Rough figures, taken from calculations and perturbed at random

Task: estimate the approximate hybrid DFT (HSE06) result for an interstitial hydrogen atom next to an interstitial hydrogen atom (H_i–H_i) in GaP (remark: at or just beyond a band edge in HSE06).
Answer: (2+/0) charge transition level below the CBM 2.59 eV